Estimates, from a fitted model

ML-estimated band gap [electronvolts]:
Ba2 Ga1 S5 Sb1: 2.58
CeSi2O6: 3.65
Cs1 H10 Li3 Sr3: 4.02
B₀.₉O₀.₁ (R3̄m): 3.04
CsC₀.₉₅O₀.₀₅NSe: 4.14
I6 K2 S1: 1.56
K1 Se2 Y1: 3.27
Rb3 Te8 V2 Yb1: 0.48
RbPbBr₀.₇₇I₂.₂₃: 2.04
Fe1 In1 Nd3 S7: 1.34
KYSiS4: 3.63
Nb₁.₉₂Cl₀.₀₈O₅: 3.36
NaGdSe₀.₂S₁.₈: 3.47
Cs1 Gd1 Ge1 Se4: 2.45
CdSeI: 2.26
BaSe0.44S0.56: 3.48
Cl5 Te4 W1: 1.32
Ba1 Mg1 Se2: 3.19
In₀.₅₃Ga₀.₃₆₆₃Ir₀.₀₀₃₇Al₀.₁As: 0.93
O2 P1 Rb1: 5.47
Sm0.8Eu3.2I6O: 2.19
Hg1 S4 Si1 Sr1: 3.23
Be1 Dy2 O5 Sr1: 5.66
Ba₀.₅Ca₀.₅F₂ (Fm3̄m): 10.70